Q: What does ML-r²SCAN give for Lu$_{2}$Co$_{2}$Al intermetallic in Immm, #71?
A: The reflectance (450 nm) is 52.2 %.

Task: estimate the ML-r2SCAN+U result for SrGeVO$_{5}$ in C2/c, #15.
Answer: log moment slope with log volume 0.28